Crystal & Symmetry & Theory & G [GPa] \\
\hline
tetragonal Zr$_4$SnTe$_8$Pb$_3$ & P4$_2$nm & ML-r2SCAN+rVV10 & 29.5 \\
triclinic K$_5$LiGe$_2$O$_7$ & P1 & ML-r2SCAN+rVV10 & 20.0 \\
triclinic Pd$_5$PtV$_{12}$O$_{36}$ & P-1 & ML-r2SCAN & 31.7 \\
triclinic TaNb$_2$Co$_3$N$_3$O$_6$ & P-1 & ML-r2SCAN+rVV10 & 76 \\
rhombohedral Sn$_2$Ge(BO$_3$)$_2$ & R-3 & ML-r2SCAN+U+rVV10 & 23.9 \\
cubic NaSr$_3$SnSe$_3$ & I-43m & ML-r2SCAN & 20.3 \\
trigonal BaSiTeO$_6$ & P-31c & ML-r2SCAN & 54 \\
Ni11V6O26 & P-1 & ML-r2SCAN+U & 68 \\